# Neural-network predictions (not first-principles results)

1. VWTe₂S₂ [P-6m2]: ML-r2SCAN+rVV10 maximum phonon gap 35 1/cm
2. Cr₂NiO₆ [C2/m]: ML-r2SCAN+U conduction-band density-of-states effective mass 7 m_e
3. Y₃Si [P6/mmm]: ML-r²SCAN spin-orbit-corrected formation energy per atom -0.4 eV atom⁻¹
4. Cs₂RbCl₃ [I4/mmm]: ML-r2SCAN+rVV10 shifted to the HSE06 gap birefringence value (Δn) at λ = 589 nm 0.0017
5. Ag₄CrGe [C2]: ML-r²SCAN absolute value of the spin polarization at EF 0 %
6. Mo₄CsO₁₀ [Pmm2]: ML-r2SCAN+U and HSE06 absolute infrared intensity of the most intense band 4031 km/mol
7. Bi₂ScZr₂ [P4/mbm]: ML-r2SCAN+rVV10 R at λ = 550 nm 46 %
8. Al₂Mn₁₂Rh₁₅P₂ [R-3m]: ML-r²SCAN cohesive energy Ec 5.0 eV atom⁻¹
9. Pd₅In₆V₃ [Fmm2]: ML-r²SCAN R at λ = 633 nm 57 %
10. CrPSeS₃ [C2/m]: ML-r2SCAN+rVV10 mean-field transition temperature TMF 144 K
11. Cr₂VSiB₅ [Pmm2]: ML-r²SCAN cohesive energy Ec 5.7 eV atom⁻¹
12. CoCs₂O₂ [I4/mmm]: ML-r2SCAN+rVV10 shifted to the HSE06 gap Δn (long-wavelength limit) 0.12